At the ML-r2SCAN+rVV10 level, NbBiS in C2/c shows a sunlight absorbed by an opaque piece of 49.7 %.